# Properties predicted by machine learning for real and hypothetical materials (not simulated directly)

| Crystal | Theory | Remark | Electron barrier [eV] |
|---|---|---|---|
| RuO₂ deposited on SiGe(100) | ML-r²SCAN with HSE06 band edges | this method failed a lab check | 0.70 |
| Cr3Ga on GaN(000-1) | ML-r²SCAN with HSE06 band edges | this method failed a lab check | 0.99 |
| Nb₅Si₃ deposited on β-Ga₂O₃(100) | ML-r²SCAN with HSE06 band edges | this method failed a lab check | 0.36 |
| TiSb2 on diamond(110) | ML-r²SCAN with HSE06 band edges | this method failed a lab check | 4.21 |